Estimated by a model fitted to DFT

tetragonal ZrH<sub>2</sub> (101) on anti-ThCr2Si2-type La<sub>2</sub>BiO<sub>2</sub> (103) by ML-predicted r2SCAN+rVV10 -> work of separation 1.15 J/m²
Rh (001)/rhombohedral trifluoride-structured AlF<sub>3</sub> (01−12) interface by ML-predicted r2SCAN+rVV10 (remark: this method failed a lab check: a work of adhesion's change between two substrates) -> work of separation 0.45 J/m²
cubic SiGe (110) on cubic BP (110) by ML-predicted r2SCAN+rVV10 -> work of separation 2.08 J/m²
rhombohedral NaRhO<sub>2</sub> (0001) on tetragonal InGaP<sub>2</sub> (112) [zincblende (110)] by ML-predicted r2SCAN+rVV10 -> work of separation 0.6 J/m²
hexagonal Tm (0001) on cubic CoSi (111) by ML-predicted r2SCAN+rVV10 -> work of separation 4.43 J/m²
hexagonal Hf<sub>5</sub>Si<sub>3</sub> (10-10) on cubic BeS (110) by ML-predicted r2SCAN+rVV10 (remark: this method failed a lab check: work of separation) -> work of separation 1.6 J/m²
P63/mcm Hf5Si3(0001) on Cmcm BaZnOS(011) by ML-predicted r2SCAN+rVV10 (remark: this method failed a lab check: work of separation) -> work of separation 1.99 J/m²
orthorhombic GeSe (001) on cubic Cu<sub>3</sub>NbSe<sub>4</sub> (100) by ML-predicted r2SCAN+rVV10 -> work of separation 0.47 J/m²
rhombohedral MoS<sub>2</sub> (0001) on tetragonal GeO<sub>2</sub> (110) by ML-predicted r2SCAN+rVV10 -> work of separation 0.36 J/m²
Pm-3n Nb3Ge(100) on Pm-3m VIr3(110) by ML-predicted r2SCAN+rVV10 -> work of separation 5.87 J/m²
β-Mo<sub>2</sub>N (101) on hexagonal MoN (11-20) by ML-predicted r2SCAN+rVV10 -> work of separation 4.69 J/m²
Pnnm Pd2B(010) on Pbcn FeAl3Si2(100) by ML-predicted r2SCAN+rVV10 -> work of separation 3.07 J/m²
Pm-3m FeNi3(111) on F-43m InAs(111)A by ML-predicted r2SCAN+rVV10 (remark: this method failed a lab check: work of separation) -> work of separation 2.33 J/m²
CuZn(110) on CaO(001) (rock salt structure) by ML-predicted r2SCAN+rVV10 (remark: this method failed a lab check: a work of adhesion's change between two substrates) -> work of separation 0.87 J/m²
fluorite-type NiSi<sub>2</sub> (110) on cubic TiIr<sub>3</sub> (110) by ML-predicted r2SCAN+rVV10 -> work of separation 4.85 J/m²
Pt<sub>3</sub>Sn (111)/Ga<sub>2</sub>O<sub>3</sub> (010) (β-gallia type) interface by ML-predicted r2SCAN+rVV10 (remark: this method failed a lab check: a work of adhesion's change between two substrates) -> work of separation 1.68 J/m²
defect chalcopyrite ZnAl<sub>2</sub>Te<sub>4</sub> (100) on rhombohedral CuGaO<sub>2</sub> (01-12) by ML-predicted r2SCAN+rVV10 -> work of separation 0.3 J/m²
cubic AuZn (100) on α-W (111) by ML-predicted r2SCAN+rVV10 -> work of separation 3.77 J/m²
hexagonal PbI<sub>2</sub> (0001) [4H polytype] on orthorhombic Rb<sub>2</sub>Se<sub>3</sub> (110) by ML-predicted r2SCAN+rVV10 -> work of separation 0.2 J/m²
hexagonal NbB<sub>2</sub> (10-11) on rutile IrO<sub>2</sub> (110) by ML-predicted r2SCAN+rVV10 -> work of separation 3.02 J/m²
β-Mo<sub>2</sub>N (001) on tetragonal InGaAs<sub>2</sub> (100) [zincblende (110)] by ML-predicted r2SCAN+rVV10 (remark: this method failed a lab check: work of separation) -> work of separation 1.77 J/m²
orthorhombic TaNi<sub>3</sub> (010) on cubic LaMg<sub>2</sub> (100) by ML-predicted r2SCAN+rVV10 -> work of separation 3.77 J/m²
orthorhombic BiTi<sub>8</sub>O<sub>7</sub> (010) on double perovskite Ca<sub>3</sub>WO<sub>6</sub> (10-1) by ML-predicted r2SCAN+rVV10 (remark: this method failed a lab check: work of separation) -> work of separation 1.79 J/m²
D88 Ti<sub>5</sub>Si<sub>3</sub> (10-10) on hexagonal ScB<sub>2</sub> (11-20) by ML-predicted r2SCAN+rVV10 -> work of separation 3.86 J/m²